Estimates for ideal, clean interfaces

Calculations on LaRu2 (111) [Fd-3m] with a Bi (0001) [R-3m] overlayer with ML-estimated r2SCAN+rVV10 yield an ideal work of separation of 1.86 J m⁻². Calculations on HfW2 (100) [Fd-3m] with a Ti5Al2C3 (0001) [R-3m] overlayer with ML-estimated r2SCAN+rVV10 yield an ideal work of separation of 4.32 J m⁻². With ML-estimated r2SCAN+rVV10, we obtain for CuAl (001) [C2/m] with a Ti (0001) [P63/mmc] overlayer an ideal work of separation of 3.78 J m⁻². Calculations on the Be (0001)/PbO (001) interface with ML-estimated r2SCAN+rVV10 (remark: this method failed a lab check: a work of adhesion's change between two substrates) yield an ideal work of separation of 0.41 J m⁻².